Surrogate-model predictions for possibly hypothetical materials (not first-principles results).

Compound  Theory  Valence offset (film less substrate) [eV]
Pt2ZnSnS4 (001) [I-4] with a CaHCl (001) overlayer, fit 2  ML-r²SCAN+rVV10 with HSE06 band edges  -1.93